Surrogate-model predictions

| Formula | Functional | Remark | Work of separation [J/m²] |
|---|---|---|---|
| rhombohedral NiS(02-21) on tetragonal Si3Ge(112) [diamond structure (110)] | ML-r2SCAN+rVV10 | this method failed a lab check: work of separation | 1.95 |
| orthorhombic AlInN2(010) [wurtzite (10-10)] on trigonal HfSe2(0001) | ML-r2SCAN+rVV10 | - | 0.49 |
| I4/mmm Pt2Si(100) on Fm-3m ThSe(100) | ML-r2SCAN+rVV10 | - | 2.5 |
| trigonal Co2AlSi2(01-11) on fluorite ThO2(110) | ML-r2SCAN+rVV10 | this method failed a lab check: work of separation | 1.2 |
| trigonal CaZn2P2(0001) on rocksaline MgMoN2(10-10) | ML-r2SCAN+rVV10 | - | 1.27 |
| Sb(0001)/C(0001) (graphite type) | ML-r2SCAN+rVV10 | this method failed its lab check | 0.25 |
| Ba(110)/Al2O3(100) (β-gallia type) | ML-r2SCAN+rVV10 | this method failed a lab check: a work of adhesion's change between two substrates | 0.48 |
| L12 VIr3(100) on orthorhombic MgGeN2(010) | ML-r2SCAN+rVV10 | this method failed a lab check: work of separation | 3.99 |